Values estimated by a neural network for materials that may not exist (not calculations)

a film of HfMo₂(111) (Fd3̄m) on Mo₃Ge(110) (Pm3̄n), coincidence cell 3 was studied in ML-r2SCAN+rVV10, where its CPD equals 0.78 eV.

orthorhombic Mo₂TaB₂ (Cmmm) was studied in ML-DFT (r2SCAN), where its wavelength of the reflectance dip equals 469 nm.

Within ML-r2SCAN+rVV10 shifted to the HSE06 gap, NaCaScCl6 (P-31c) is found to have a refractive index n (λ → ∞) of 1.72.

Within ML-DFT (r2SCAN), KAlGeO4 (Imm2) is found to have a mh* (∥ c) of 4.9 m₀.